Output of a DFT surrogate.

Calculations on Ag3GaI4 (space group P63/mmc) with ML-r2SCAN yield an ion-clamped dielectric constant (r²SCAN) of 5.43.
Calculations on amorphous Si61Ni28B11 oxide with ML-r2SCAN+rVV10 (remark: a learned potential made the glass) yield a Young's modulus (Y) of 61 GPa.
Calculations on Zr2Mn2Zn (space group Immm) with ML-r2SCAN yield an intraband plasma frequency of 2.51 eV.
With ML-PBE0, we obtain for SrSiO2(CN2) (space group Cm) (remark: without LO-TO splitting) a top zone-centre optical mode of 2188 cm^-1.
Calculations on glassy Al2O3-MgO-SiO2 (molar ratio 27.4:43.3:29.3) with an ML model of a learned potential yield a mass density of 2.73 g/cm3.
With ML-r2SCAN+rVV10, we obtain for a film of W(110) on trigonal boria-structured B2O3(01−11) (remark: this method failed a lab check) an interfacial cleavage energy of 0.69 J/m².
With ML-r2SCAN+rVV10, we obtain for a neutral tellurium vacancy in hexagonal LuCdPTe (space group P63mc) (Te-rich) an E_form of 2.40 eV.
Calculations on amorphous Zr68Bi27Hf5 oxide with ML-r2SCAN+rVV10 (remark: a learned potential made the glass) yield a Young's modulus (Y) of 105 GPa.